compound & symmetry & functional & remark & result \\
\hline
GaSnSbO$_6$ & P312 & ML-HSE06 hybrid DFT & - & predicted electronic band gap 3.3 eV \\
amorphous La$_{15.4}$Nb$_{9.9}$Ti$_{8.9}$O$_{65.8}$ & - & ML-r2SCAN meta-GGA & a learned potential made the glass & ε$_s$ 24 \\
AuIn$_2$Te(010) slab & Pmn2$_1$ & an ML model of the study of adsorption in HSE06 (starting from r2SCAN's structures) & - & HSE06 adsorption energy of S 0.2 eV \\
amorphous Al59P27Mo14 oxide & - & ML-r2SCAN+rVV10 & a learned potential made the glass & density 3.2 g/cm^3 \\
titanium nitride bromide & Pmmn & ML-HSE06 hybrid DFT & - & high-frequency relative permittivity 6.8 \\
amorphous germanium-arsenic-antimony-tellurium-selenium (20 at.% Ge, 18 at.% As, 23 at.% Sb, 11 at.% Te and 28 at.% Se) & - & an ML model of a learned potential & - & density 5.1 g/cm^3 \\
Tc in Pt at 850 K & - & ML-r2SCAN meta-GGA & - & Gibbs free energy of grain boundary segregation 0.0 eV \\
Al$_{0.375}$Ga$_{0.625}$As/In$_{0.125}$Ga$_{0.875}$As interface, strained to In$_{0.1875}$Al$_{0.8125}$P (110) & - & ML-HSE06 + SOC & this method failed a lab check & hole barrier from Al$_{0.375}$Ga$_{0.625}$As into In$_{0.125}$Ga$_{0.875}$As -0.3 eV \\